Estimates, from a fitted model

Columns: ML-estimated in-plane lattice constant [ångströms]; ML-estimated mean atomic volume [Å³ per atom]; ML-estimated bulk modulus B [GPa]; ML-estimated elastic modulus [GPa]
Ba0.604Eu0.387Ti0.81Sn0.2O2.97 (Pm-3m): 3.905, 12.92, 150, 203
Ni$_{0.86}$Fe$_{0.14}$Al$_2$O$_4$ (Fd$\bar{3}$m, No. 227): 8.41, 9.43, 220, 240
AlNi0.9Cu0.1 (Pm-3m): 2.972, 12.17, 150, 192
DyS3Al2 (P6/mmm): 5.161, 21.4, 54, 73
Cu$_2$Sc$_2$Ba$_3$S$_2$O$_5$ (I4/mmm, No. 139): 4.137, 16.73, 90, 120
Cu$_2$SrP$_2$ (I4/mmm, No. 139): 4.075, 17.02, 80, 117
K$_3$SO$_4$Cl (P4/nmm, No. 129): 7.14, 18.91, 27, 30.6
LuGa2Sn (P63/mmc): 4.333, 20.7, 71, 89